monoclinic Rb₆I₃Br₂Cl (space group C2/m, No. 12) by ML-HSE06 → estimated SOC-corrected minimum direct gap 4.7 eV
Cs3Al2Sn4I9F6 (space group R3) by ML-r²SCAN+rVV10 → estimated SOC-corrected minimum direct gap 2.2 eV
monoclinic Tl₂ZnBr₄ (space group P2₁/m, No. 11) by ML-r²SCAN+rVV10 → estimated SOC-corrected minimum direct gap 3.3 eV
triclinic Ga₂Pd₃PtO₈ (space group P1̄, No. 2) by ML-r²SCAN → estimated SOC-corrected minimum direct gap 0.8 eV
orthorhombic BaCdMgSbAs (space group Fmm2, No. 42) by ML-HSE06 → estimated SOC-corrected minimum direct gap 0.9 eV
Li4Cr3UO14 (space group P-1) by ML-HSE06 → estimated SOC-corrected minimum direct gap 3.7 eV
rhombohedral LaBiSe₃ (space group R3m, No. 160) by ML-HSE06 → estimated SOC-corrected minimum direct gap 0.7 eV
Ho3Cu3Sb4 (space group I-43d) by ML-HSE06 (remark: 4f levels left out) → estimated SOC-corrected minimum direct gap 0.6 eV